Rough figures, taken from calculations and perturbed at random

| formula | space group | system | theory | remark | result |
|---|---|---|---|---|---|
| wurtzite AlN | P63mc | Ge on Al's site next to O on N's site | approximate hybrid DFT (HSE06) | - | binding energy (positive if they attract) (between neutral defects) 3.28 eV |
| tetragonal HfSiO4 | I4_1/amd | defect pair of a fluorine-for-oxygen substitution and a hydrogen interstitial | approximate hybrid DFT (HSE06) | - | binding energy (positive if they attract) (F_O(+1) + H_i(-1) → F_O–H_i(0)) 1.59 eV |
| β-Si3N4 | - | defect pair of an oxygen-for-nitrogen substitution and a phosphorus-for-silicon substitution | approximate hybrid DFT (HSE06) | the host may rearrange around O_N(-1) | binding energy (positive if they attract) (O_N(-1) + P_Si(+1) → O_N–P_Si(0)) 2.96 eV |
| diamond-cubic Ge | Fd-3m | defect pair of aluminum on a lattice site and sulfur on a lattice site | approximate hybrid DFT (HSE06) | - | binding energy (positive if they attract) (between neutral defects) 1.22 eV |
| zinc blende GaAs | F-43m | defect pair of arsenic on the gallium site and a tin-for-gallium substitution | approximate hybrid DFT (HSE06) | - | binding energy (positive if they attract) (As_Ga(0) + Sn_Ga(+1) → As_Ga–Sn_Ga(+1)) 0.16 eV |
| C | Fd-3m | P on C's site next to Sn on C's site | approximate hybrid DFT (HSE06) | - | binding energy (positive if they attract) (between neutral defects) -1.76 eV |
| monoclinic HfO2 | - | defect pair of a lanthanum-for-hafnium substitution and a tungsten-for-hafnium substitution | approximate hybrid DFT (HSE06) | the host may rearrange around La_Hf(+2) | binding energy (positive if they attract) (Fermi level at the host's own trapped hole's level) 0.24 eV |
| monoclinic ZrO2 | P2_1/c | defect pair of a nitrogen-for-oxygen substitution and an oxygen vacancy defect | approximate hybrid DFT (HSE06) | - | binding energy (positive if they attract) (N_O(+2) + v_O(+2) → N_O–v_O(+4)) -0.27 eV |
| wurtzite GaN | - | defect pair of a beryllium-for-gallium substitution and a germanium-for-gallium substitution | approximate hybrid DFT (HSE06) | - | binding energy (positive if they attract) (Fermi level at the valence band's top) -0.02 eV |
| orthorhombic Si2N2O | Cmc2_1 | defect pair of an aluminum-for-silicon substitution and oxygen on the nitrogen site | approximate hybrid DFT (HSE06) | - | binding energy (positive if they attract) (Fermi level at mid-gap) 1.46 eV |
| rhombohedral LaAlO3 | - | defect pair of a calcium-for-lanthanum substitution and a fluorine-for-oxygen substitution | approximate hybrid DFT (HSE06) | - | binding energy (positive if they attract) (between neutral defects) 4.99 eV |
| α-quartz SiO2 | - | defect pair of an arsenic-for-silicon substitution and a magnesium-for-silicon substitution | approximate hybrid DFT (HSE06) | - | binding energy (positive if they attract) (As_Si(+1) + Mg_Si(-2) → As_Si–Mg_Si(-1)) 2.5 eV |
| monoclinic ordered Hf0.5Zr0.5O2 | Pc | defect pair of a fluorine-for-oxygen substitution and a tantalum-for-hafnium substitution, atomically ordered alloy | approximate hybrid DFT (HSE06) | - | binding energy (positive if they attract) (F_O(+1) + Ta_Hf(0) → F_O–Ta_Hf(+1)) -0.35 eV |
| β-Ga2O3 | C2/m | In on Ga's site next to N on O's site | approximate hybrid DFT (HSE06) | - | binding energy (positive if they attract) (In_Ga(0) + N_O(0) → In_Ga–N_O(0)) 0.07 eV |
| fluorite CaF2 | - | defect pair of a sodium-for-calcium substitution and interstitial fluorine | approximate hybrid DFT (HSE06) | - | binding energy (positive if they attract) (Na_Ca(-1) + F_i(-1) → Na_Ca–F_i(-2)) -0.01 eV |
| monoclinic InGaZnO4 | P2/m | oxygen divacancy, atomically ordered alloy | approximate hybrid DFT (HSE06) | - | binding energy (positive if they attract) (v_O(0) + v_O(0) → v_O–v_O(0)) 0.05 eV |
| 2H-MoS2 | P63/mmc | Cl on S's site next to F on S's site | approximate hybrid DFT (HSE06) | Cl_S–F_S(+2) has its parts in two layers | binding energy (positive if they attract) (Cl_S(+1) + F_S(+1) → Cl_S–F_S(+2)) -0.05 eV |
| alpha-Al2O3 | R-3c | defect pair of a gallium-for-aluminum substitution and a copper interstitial | approximate hybrid DFT (HSE06) | - | binding energy (positive if they attract) (Ga_Al(0) + Cu_i(+2) → Ga_Al–Cu_i(+2)) -0.04 eV |
| zinc-blende AlAs | F-43m | Be on Al's site next to a vacancy of As | approximate hybrid DFT (HSE06) | - | binding energy (positive if they attract) (Be_Al(-1) + v_As(0) → Be_Al–v_As(-1)) 0.28 eV |
| hexagonal La2O3 | P-3m1 | defect pair of a hafnium-for-lanthanum substitution and a strontium-for-lanthanum substitution | approximate hybrid DFT (HSE06) | - | binding energy (positive if they attract) (Hf_La(+1) + Sr_La(-1) → Hf_La–Sr_La(0)) 0.26 eV |
| cubic ZnS | - | defect pair of a silver-for-zinc substitution and a hydrogen interstitial | approximate hybrid DFT (HSE06) | - | binding energy (positive if they attract) (between neutral defects) 3.07 eV |
| diamond cubic Si | Fd-3m | Au on Si's site next to Bi on Si's site | approximate hybrid DFT (HSE06) | - | binding energy (positive if they attract) (Au_Si(0) + Bi_Si(+1) → Au_Si–Bi_Si(+1)) 0.24 eV |
| zinc blende InP | F-43m | defect pair of a carbon-for-phosphorus substitution and a zinc-for-indium substitution | approximate hybrid DFT (HSE06) | C_P–Zn_In(+2) can rearrange into a lower defect; the host may rearrange around C_P–Zn_In(+2) | binding energy (positive if they attract) (C_P(-1) + Zn_In(-1) + 4 h⁺ → C_P–Zn_In(+2)) 0.35 eV |
| bixbyite In2O3 | Ia-3 | Zn on In's site next to a vacancy of O | approximate hybrid DFT (HSE06) | - | binding energy (positive if they attract) (Zn_In(-1) + v_O(+2) → Zn_In–v_O(+1)) 1.6 eV |